Values estimated by a neural network for materials that may not exist (not simulated directly):

| Crystal | Space group | Theory | Plasma frequency [eV] |
|---|---|---|---|
| Mg5Pt4In | No. 123 | ML-DFT (r2SCAN) | 6.47 |
| Hg4In5Se | R-3m | ML-r2SCAN+rVV10 | 6.17 |
| Cr3Rh4Ge | I4/mmm | ML-DFT (r2SCAN) | 3.11 |
| Co2NbAl | No. 194 | ML-DFT (r2SCAN) | 1.39 |